These calculated values have been blurred a little, so none is exact.

For a Bi–Ga defect pair (BiSi–GaSi) in Si, approximate HSE gives the pairing energy (neutral pair from neutral constituents, energy cost of separating the pair) as 1.9 eV.
Method: approximate HSE; property: pairing energy (neutral pair from neutral constituents, energy cost of separating the pair); structure: a Be–Zn defect pair (BeGa–ZnGa) in gallium arsenide (GaAs); value: about -0.24 eV.
The approximate HSE functional places the pairing energy (neutral pair from neutral constituents, energy cost of separating the pair) for an Al–C defect pair (AlSi–CN) in β-Si₃N₄ at 0.54 eV.
The short answer is that the approximate HSE pairing energy (neutral pair from neutral constituents, energy cost of separating the pair) for a Mg–Si defect pair (MgAl–SiAl) in aluminum nitride (AlN) is about 5.54 eV.
Going by approximate HSE, the pairing energy (neutral pair from neutral constituents, energy cost of separating the pair) for a Mn–Si defect pair (MnGa–SiGa) in gallium nitride (GaN) should be about 2.35 eV.
According to approximate HSE, the pairing energy (neutral pair from neutral constituents, energy cost of separating the pair) for a Si–vacancy defect pair (SiAl–VLa) in rhombohedral LaAlO₃ (R-3c) (remark: the host may rearrange around Si_Al–v_La(0)) equals about 4.74 eV.
In this work, the pairing energy (neutral pair from neutral constituents, energy cost of separating the pair) for a Sb–Sb defect pair (SbGe–SbGe) in Ge at the approximate HSE level is -0.34 eV.
